Machine-learning estimates, not calculations

We ran surrogate r2SCAN+rVV10 on delafossite PtCoO2(0001) covered by hexagonal Pt2Ge(11-21) and found that its work of separation per unit area is 4.42 J/m².
We ran surrogate r2SCAN+rVV10 on cubic Li2S(110) covered by orthorhombic Ca3GeO(121) and found that its work of separation per unit area is 0.75 J/m².
When tetragonal Hf2Ge(211) covered by ε-Cu15Si4(110) is calculated with surrogate r2SCAN+rVV10, the work of separation per unit area is 3.45 J/m².
We ran surrogate r2SCAN+rVV10 on rhombohedral KPrS2(10-14) covered by hexagonal Ru(10-10) (remark: this method failed a lab check: work of separation) and found that its work of separation per unit area is 1.85 J/m².